ML-DFT-HSE06 gives SiAs2O7 (P63/m) an estimated bandgap of 5.68 eV. ML-DFT-HSE06 predicts that Zr2Ce2O4(OH)F7 (P1) has an estimated bandgap of 3.54 eV. ML-evGW0 gives Zr2N2Se (Immm) an estimated bandgap of 2.72 eV. ML-DFT-HSE06 gives Ba6PbCo2W3O18 (P-3m1) an estimated bandgap of 2.45 eV. ML-DFT-HSE06 predicts that MnAuAlO4 (P2/c) has an estimated bandgap of 1.31 eV. ML-DFT-HSE06 gives KTm3GeTe3 (I4_132) (remark: 4f levels left out) an estimated bandgap of 0.29 eV. ML-DFT-HSE06 predicts that HfCo2Ga5 (I4/mmm) has an estimated bandgap of 0.00 eV. ML-DFT-HSE06 predicts that PrRhS3 (Cmcm) (remark: 4f levels left out) has an estimated bandgap of 1.10 eV.